Machine-learning estimates, not calculations

Compound	Method	Remark	Ideal work of separation [J/m2]
Pm-3m TiTc(100) on I4/mmm KrF2(101)	ML-predicted r2SCAN+rVV10	this method failed a lab check: work of separation	7.13
hexagonal Pm (0001)/cubic Laves phase PrMg2 (111) stack	ML-predicted r2SCAN+rVV10	-	2.05
C49 ZrSi2 (010)/tetragonal FePt (001) stack	ML-predicted r2SCAN+rVV10	-	5.12
cubic BaMoO3 (111)/cubic Co2MnSi (110) stack	ML-predicted r2SCAN+rVV10	-	3
cubic Ca (111)/face-centered cubic Ac (111) stack	ML-predicted r2SCAN+rVV10	-	1.22
Fm-3m TiN(100) on F-43m CuI(100)	ML-predicted r2SCAN+rVV10	this method failed a lab check: work of separation	0.75
hexagonal TaSi2 (10-10)/face-centered cubic Pd (110) stack	ML-predicted r2SCAN+rVV10	-	5.1
cubic TiCoSb (110)/body-centered cubic Ag3PO4 (110) stack	ML-predicted r2SCAN+rVV10	-	2.11
cubic HfRu (110)/A15 W (100) stack	ML-predicted r2SCAN+rVV10	-	4.96
orthorhombic perovskite CaMnO3 (010)/orthorhombic GeAsSe (001) stack	ML-predicted r2SCAN+rVV10	-	0.68
monoclinic TaSe3 (001)/cubic Ca (111) stack	ML-predicted r2SCAN+rVV10	-	2.16
D8m W5Si3 (110)/trigonal Ta2C (01-11) stack	ML-predicted r2SCAN+rVV10	-	4.19
cubic ZrB12 (100)/tetragonal BaO2 (001) stack	ML-predicted r2SCAN+rVV10	this method failed a lab check: work of separation	4.26
N-terminated ε-TaN-type TaN (11−21)–Al (111) interface	ML-predicted r2SCAN+rVV10	this method has passed no lab check, and failed one on pairs that react	2.41
cubic FeNi3 (110)/cubic Rb2PbCl6 (110) stack	ML-predicted r2SCAN+rVV10	this method failed a lab check: work of separation	1.7
I41/amd Mo2N(100) on P-6m2 NbN(10-12)	ML-predicted r2SCAN+rVV10	-	3.67